Crystal, Space group, Method, Result
Nd8GeAs2PSe2S2, Cmmm, ML-r2SCAN meta-GGA, plasma frequency 3.92 eV
Mg9Sc3Ta6C17, Amm2, ML-r2SCAN meta-GGA, plasma frequency 2.51 eV
orthorhombic Al5Ir6Mn, Cmmm, ML-r2SCAN meta-GGA, plasma frequency 3.76 eV
GaSiPt2, Cmmm, ML-r2SCAN meta-GGA, plasma frequency 6.11 eV
Ba2InGeAs, P21/m, ML-r2SCAN+rVV10, plasma frequency 0.27 eV
Mn3Ga3Ni3Pd3Au2, R3m, ML-r2SCAN meta-GGA, plasma frequency 5.80 eV
FeSi3Ni25B6P4, P-6m2, ML-r2SCAN meta-GGA, plasma frequency 2.47 eV
orthorhombic Ga2ZnAg3, Imma, ML-r2SCAN meta-GGA, plasma frequency 7.09 eV
Nb14Cr2Ge4Ir3N13, I4/mmm, ML-r2SCAN meta-GGA, plasma frequency 3.25 eV
tetragonal SnAg2SrGe, I4mm, ML-r2SCAN meta-GGA, plasma frequency 5.34 eV
tetragonal Y2SrSi2, P4/mbm, ML-r2SCAN meta-GGA, plasma frequency 2.06 eV
NdNiSb2, P4/nmm, ML-r2SCAN meta-GGA, plasma frequency 3.85 eV
monoclinic AlNi15Hf4, C2/c, ML-r2SCAN+rVV10, plasma frequency 2.40 eV
rhombohedral Ni2CoLa, R-3m, ML-r2SCAN meta-GGA, plasma energy in r2SCAN 2.83 eV
tetragonal Ni14MnI, P4/mmm, ML-r2SCAN meta-GGA, plasma frequency 3.64 eV
monoclinic Y4SSn, C2/c, ML-r2SCAN meta-GGA, plasma frequency 1.81 eV